Task: estimate the ML-DFT-r2SCAN result for Cr4SnS8 (F-43m).
Answer: hole mass 3.21 m_e

Task: estimate the ML-r2SCAN+rVV10 result for Tb5Bi4Te (#87).
Answer: formation energy -1.27 eV per atom

Q: What does ML-r2SCAN with HSE06's shift give for a-Hf54As16Te7Se23 (remark: a learned potential made the glass; this method failed a lab check)?
A: The estimated Tauc gap is 2.47 eV.

Task: estimate the ML-DFT-r2SCAN result for TiSiC2 (#156).
Answer: bulk modulus 229 GPa

Q: What does ML-DFT-r2SCAN give for CaSnB2S6 (R-3) (remark: without LO-TO splitting)?
A: The highest zone-center phonon is 826 cm⁻¹.

Task: estimate the ML-r2SCAN+rVV10 result for amorphous 65.2SnO2-26.1CaO-8.7In2O3 (mol%) (remark: a learned potential made the glass).
Answer: formation energy -2.04 eV/atom

Task: estimate the ML-DFT-HSE06 result for CsRbHgCl4 (#11).
Answer: electronic permittivity 2.72

Q: What does ML-r2SCAN with HSE06 band edges give for a vacancy on the Hf sublattice in KHfS2Cl (#11) (optimal growth conditions for forming the defect) (remark: further charges may be stable)?
A: The formation energy with Fermi level in mid gap is 2.44 eV.

Q: What does ML-DFT-r2SCAN give for Ca2HfRuO6 (#14)?
A: The formation energy is -2.82 eV per atom.

Q: What does ML-r2SCAN and r2SCAN+rVV10 give for AgCd2AlTe4 (#121)?
A: The electronic permittivity is 7.56.

Task: estimate the ML-r2SCAN+rVV10 result for InP(100) (F-43m) covered by Mg(10-11) (P63/mmc) (remark: this method failed a lab check).
Answer: work of separation 1.63 J/m²

Q: What does an ML model of a dielectric-dependent hybrid + SOC give for the K0.5Na0.5TaO3–La0.5Y0.5ScO3 heterointerface, coherently strained to (001)-oriented KTa0.5Sb0.5O3 (remark: this method failed a lab check)?
A: The hole barrier from the first layer into the second is -0.08 eV.